P2O5 (I41cd), neutral O vacancy, O-rich; ML-r²SCAN+rVV10; formation energy 3.34 eV
α-MoB-type MoB(110) covered by Sb(0001); ML-r²SCAN+rVV10 (remark: this method failed a lab check); work of separation 1.26 J/m²
non-crystalline Sb0.61As0.21Se0.18; ML-r²SCAN+rVV10 (remark: a learned potential made the glass); Young's modulus 30.3 GPa
InP/In0.4375Al0.125Ga0.4375P on AlAs0.875Sb0.125(001); ML-HSE06 + SOC (remark: this method failed a lab check); electron barrier from the first layer into the second 0.41 eV
crystalline RuTa in contact with amorphous Al2O3; ML-r²SCAN (remark: a learned potential made the glass; this method failed a lab check); effective work function 4.24 eV
GaAs/InGaP (87.5% In) heterostructure (substrate: InP(110)); ML-HSE06 + SOC (remark: this method failed a lab check); hole barrier from the first layer into the second 0.55 eV
Hf2MgCaN4 (#63); ML-r²SCAN; predicted band gap 0.98 eV
amorphous Ni83Ta17 oxide; ML-r²SCAN+rVV10 (remark: a learned potential made the glass); density 6.61 g/cm³
(111) TeAuAl2 surface (#123); ML-r²SCAN; surface energy 0.29 J/m2
Ba3AsN (#194), Ru_As defect; ML-HSE06 (remark: further charges may be stable); transition level above valence band (+1/0) 0.48 eV
(101) NpTlLiS3 surface (#63), from the bulk band edges; ML-r²SCAN+rVV10; ionization potential 5.23 eV
(20-1) Ag8Te4AuSe2 surface (#12); ML-r²SCAN; adsorption energy of NH3 by r2SCAN -0.67 eV
non-crystalline Ge0.44As0.38Se0.18; ML-r²SCAN with HSE06's shift (remark: a learned potential made the glass; this method failed a lab check); predicted Tauc gap 0.56 eV
Ga2CaS4 (#70), H_i defect, in the growth that favours it most; ML-r²SCAN with HSE06 band edges (remark: further charges may be stable); formation energy with Fermi level in mid gap 1.83 eV
RbNaTcCl6 (P-31c); ML-r²SCAN+rVV10; predicted band gap 2.16 eV
K3Ta3O12Al2 (#189); ML-r²SCAN; electronic permittivity 3.87